Predictions of a model fitted to DFT for known or invented materials (not calculations):

Crystal & Space group & Case & Method & Remark & Result \\
\hline
CaSO4 & I41/a, No. 88 & 300 K & ML-r2SCAN & - & isotopically pure κph 5 W/mK \\
a-Al2O3-GeO2-TiO2 (29 mol% Al2O3 and 24.5 mol% TiO2, balance GeO2) & - & - & ML-HSE06 & a learned potential made the glass & estimated bandgap with tail states 4.6 eV \\